Estimated by a model fitted to DFT

We ran ML-HSE06 on N substituting for Te next to a Cr atom at an interstitial site in zinc-blende CdTe and found that its binding energy with pair and constituents neutral is 1.67 eV. We ran estimated HSE06 on a nearest-neighbor pair of a tungsten vacancy and substitutional arsenic on the tungsten sublattice in 2H-WSe2 and found that its binding energy with pair and constituents neutral is 0.56 eV.